Approximate values from a learned model for known or invented materials (not simulated directly):

Compound; Space group; Functional; Valence spin splitting coefficient α [eV Å]
trigonal Ag2ZrAs2O6; P-3m1, #164; ML-r2SCAN with spin–orbit coupling; 0.0000